Neural-network predictions for known or invented materials (not calculations).

compound	functional	remark	Φm,eff [eV]
TiZr gate electrode on a-Al₂O₃, with 7 interfacial O atoms per nm²	ML-r²SCAN	a learned potential made the glass; this method failed a lab check	3.53
Ba3Hf on amorphous ZrO2	ML-r²SCAN	a learned potential made the glass; this method failed a lab check	3.55